ML-r2SCAN meta-GGA gives Co2CuGe3 [Pmc21] an elastic constant (C66) of 88 GPa.

ML-r2SCAN+rVV10 predicts that C16H6O10Pd2 [I4122, tetragonal] has an elastic constant (C66) of 8 GPa.

ML-r2SCAN meta-GGA gives LaErRu2Ge4 [Pm, monoclinic] an elastic constant (C66) of 57 GPa.

ML-r2SCAN meta-GGA gives Sm2EuCdO5 [P-1, triclinic] an elastic constant (C66) of 53 GPa.